Neural-network predictions for real and hypothetical materials (not simulated directly).

With ML-DFT (r2SCAN), we obtain for KEuCoH6 in F-43m, No. 216 a ρλ of 262 ×10⁻¹⁶ Ω m².

Calculations on Ni3Mo8Au in P3m1, No. 156 with ML-DFT (r2SCAN) yield a ρλ of 12.7 ×10⁻¹⁶ Ω m².

With ML-r²SCAN+rVV10, we obtain for Zr2Hg2Te6Se3 in P63/mmc a ρλ of 89 ×10⁻¹⁶ Ω m².

With ML-DFT (r2SCAN), we obtain for Ca3PdAg3 in C2/m, No. 12 a ρλ of 20.6 ×10⁻¹⁶ Ω m².

Calculations on Nb2Pd9Sn in P4/mmm, No. 123 with ML-DFT (r2SCAN) yield a ρλ of 21.4 ×10⁻¹⁶ Ω m².

Calculations on Ir4MgB3 in P4/mmm with ML-DFT (r2SCAN) yield a ρλ of 13.6 ×10⁻¹⁶ Ω m².

With ML-DFT (r2SCAN), we obtain for CaNi4As3 in Pnma, No. 62 a ρλ of 18.8 ×10⁻¹⁶ Ω m².

Calculations on La2Ag2Ga in C2/m, No. 12 with ML-DFT (r2SCAN) yield a ρλ of 24.3 ×10⁻¹⁶ Ω m².

Calculations on Sr5Pt2In in I4/mcm with ML-DFT (r2SCAN) yield a ρλ of 54.8 ×10⁻¹⁶ Ω m².

With ML-DFT (r2SCAN), we obtain for CoRh2ZnN in P4/mmm, No. 123 a ρλ of 14.7 ×10⁻¹⁶ Ω m².

Calculations on Sc17VB36 in R-3m, No. 166 with ML-DFT (r2SCAN) yield a ρλ of 22.2 ×10⁻¹⁶ Ω m².

With ML-DFT (r2SCAN), we obtain for YAuZnNi in F-43m, No. 216 a ρλ of 9.5 ×10⁻¹⁶ Ω m².

With ML-DFT (r2SCAN), we obtain for NbTiGa2 in I-4m2, No. 119 a ρλ of 14.7 ×10⁻¹⁶ Ω m².

With ML-DFT (r2SCAN), we obtain for Ca2Au3Sb2 in C2/m, No. 12 a ρλ of 26.2 ×10⁻¹⁶ Ω m².

With ML-r²SCAN+rVV10, we obtain for La6SnBi2Br3 in C2/m, No. 12 a ρλ of 32.2 ×10⁻¹⁶ Ω m².

Calculations on La2RhMg4Ga3 in P-4m2, No. 115 with ML-DFT (r2SCAN) yield a ρλ of 17.9 ×10⁻¹⁶ Ω m².

With ML-DFT (r2SCAN), we obtain for IrPd2Ag in P4/mmm, No. 123 a ρλ of 8.6 ×10⁻¹⁶ Ω m².

With ML-DFT (r2SCAN), we obtain for ZrOs2 in P63/mmc, No. 194 a ρλ of 15.3 ×10⁻¹⁶ Ω m².

With ML-DFT (r2SCAN), we obtain for MnS6Zn12 in R-3 a ρλ of 75 ×10⁻¹⁶ Ω m².

With ML-DFT (r2SCAN), we obtain for Sc3IrAg3Sb2 in P-62m, No. 189 a ρλ of 28.2 ×10⁻¹⁶ Ω m².

Calculations on CsLa2EuSe6 in Pc, No. 7 with ML-r²SCAN+rVV10 yield a ρλ of 89 ×10⁻¹⁶ Ω m².

Calculations on Ta5Nb6Au in Immm with ML-DFT (r2SCAN) yield a ρλ of 9.2 ×10⁻¹⁶ Ω m².

Calculations on Ba2CaTi12S24 in P3m1, No. 156 with ML-DFT (r2SCAN) yield a ρλ of 48.0 ×10⁻¹⁶ Ω m².

With ML-DFT (r2SCAN), we obtain for Hf4In3Ga in P4/mmm a ρλ of 13.3 ×10⁻¹⁶ Ω m².

Calculations on Pt8IrSi2 in C2/m, No. 12 with ML-DFT (r2SCAN) yield a ρλ of 14.0 ×10⁻¹⁶ Ω m².

With ML-DFT (r2SCAN), we obtain for La2Pd2SbSn in P-6m2, No. 187 a ρλ of 26.9 ×10⁻¹⁶ Ω m².

With ML-DFT (r2SCAN), we obtain for Hf2TiZn5 in I4/mmm, No. 139 a ρλ of 20.9 ×10⁻¹⁶ Ω m².

Calculations on Ca3Pt8Ga in R3m, No. 160 with ML-DFT (r2SCAN) yield a ρλ of 17.6 ×10⁻¹⁶ Ω m².

Calculations on VAgGe in P4/nmm, No. 129 with ML-DFT (r2SCAN) yield a ρλ of 25.7 ×10⁻¹⁶ Ω m².

With ML-DFT (r2SCAN), we obtain for SrYAuIn in F-43m, No. 216 a ρλ of 14.4 ×10⁻¹⁶ Ω m².

With ML-DFT (r2SCAN), we obtain for La2Zn4IrAl3 in P-4m2 a ρλ of 16.5 ×10⁻¹⁶ Ω m².

Calculations on Th4Rh7Ca6 in Im-3m, No. 229 with ML-DFT (r2SCAN) yield a ρλ of 29.4 ×10⁻¹⁶ Ω m².